Surrogate-model predictions

With ML-predicted r²SCAN+rVV10, we obtain for Pm-3m YPd3(100) with a Pmmn TaNi3(001) overlayer a work of separation of 3.59 J/m².